Calculated results with some random noise added

With approximate HSE06, we obtain for a nearest-neighbor pair of an extra, interstitial oxygen atom and titanium at a zirconium site in monoclinic ZrO2 (remark: the host may rearrange around Ti_Zr–O_i(-3)) a -2/-3 ionization level above the VBM of 4.03 eV. Calculations on C on the Si sublattice next to substitutional Zn on the Si site in diamond cubic Si with approximate HSE06 yield a -1/-2 ionization level above the VBM of 0.82 eV. With approximate HSE06, we obtain for Si substituting for Hf directly beside Mg at a site normally held by Hf in HfO2 [Pca21] (remark: the host may rearrange around Mg_Hf–Si_Hf(0); the host may rearrange around Mg_Hf(+1)) an equilibrium binding energy at the host's own trapped hole's level of 0.81 eV. Calculations on an As_N substitution paired with a Mn_Ga substitution in wurtzite GaN with approximate HSE06 yield a binding energy (attraction positive) for As_N(0) + Mn_Ga(0) → As_N–Mn_Ga(0) of 0.88 eV. Calculations on a vacancy of O next to a vacancy of Si in sinoite (Si2N2O) with approximate HSE06 (remark: the host may rearrange around v_O–v_Si(+2); a lower state of v_O–v_Si(+2) may be missing; v_Si can rearrange into a lower defect) yield a binding energy of the pair in charge state +2 of 4.45 eV. With approximate HSE06, we obtain for the Zn_Sn substitutional defect immediately neighbouring N at a site normally held by O in rutile SnO2 [P42/mnm] (remark: N_O–Zn_Sn(+5) may not be converged; N_O(+4) may not be converged; the host may rearrange around N_O(+4)) a defect-pair binding energy for N_O(+4) + Zn_Sn(+1) → N_O–Zn_Sn(+5) of 4.81 eV. Calculations on the Zn_Ga-H_i complex in monoclinic Ga2O3 with approximate HSE06 yield an association energy for Zn_Ga(-1) + H_i(+1) → Zn_Ga–H_i(0) of 0.55 eV. Calculations on a complex of a carbon atom occupying an aluminum site and substitutional yttrium on the aluminum sublattice in alpha-Al2O3 [R-3c] with approximate HSE06 (remark: C_Al–Y_Al(-3) can rearrange into a lower defect; C_Al–Y_Al(-3) is lower with its parts further apart; C_Al–Y_Al(-3) has rearranged away from the named sites; C_Al–Y_Al(-4) has rearranged away from the named sites; the host may rearrange around C_Al–Y_Al(-4)) yield a -3/-4 ionization level above the VBM of 6.79 eV. With approximate HSE06, we obtain for the +1 state of Cu on interstitial sites in hafnon, HfSiO4 a diffusion barrier (along [0 0 1]) of 0.05 eV. Calculations on As on Si's site next to a vacancy of Si in 4H-SiC [P63mc] with approximate HSE06 (remark: As_Si–v_Si can rearrange into a lower defect; v_Si can rearrange into a lower defect) yield a pair binding energy at total charge -1 of 1.19 eV. With approximate HSE06, we obtain for the La_Zr-V_O complex in zircon-type ZrSiO4 a +2/+1 level, VBM-referenced of 0.44 eV. Calculations on the Na-on-Cd substitution adjacent to In at a site normally held by Cd in zinc-blende CdTe with approximate HSE06 yield a binding energy for In_Cd(+1) + Na_Cd(-1) → In_Cd–Na_Cd(0) of 0.34 eV. Calculations on Al on the Ti sublattice immediately neighbouring Mg at a site normally held by Ti in tetragonal SrTiO3 with approximate HSE06 (remark: sensitive to the host's soft mode; the perfect host can distort, which the reference lacks; the host may rearrange around Al_Ti–Mg_Ti(0); the host may rearrange around Mg_Ti(0)) yield a binding energy with pair and constituents neutral of 0.25 eV. With approximate HSE06, we obtain for Mg at a B site next to N substituting for B in h-BN [P63/mmc] a Fermi-level-dependent binding energy at mid-gap of 0.94 eV. With approximate HSE06, we obtain for Y occupying one Zr site directly beside a single Ta atom replacing Hf in Hf0.5Zr0.5O2 in hafnia's polar orthorhombic form, with Hf and Zr in alternate (001) planes (remark: some electrons of Ta_Hf–Y_Zr(-5) may be the host's own; Ta_Hf–Y_Zr(-5) may not be converged; some electrons of Ta_Hf(-4) may be the host's own) a reaction energy gain for Ta_Hf(-4) + Y_Zr(-1) → Ta_Hf–Y_Zr(-5) of -0.51 eV. With approximate HSE06, we obtain for an interstitial H atom adjacent to the Zn-on-Al substitution in 2H-AlN a binding energy (positive if they attract) (Zn_Al(-1) + H_i(+1) → Zn_Al–H_i(0)) of 1.36 eV.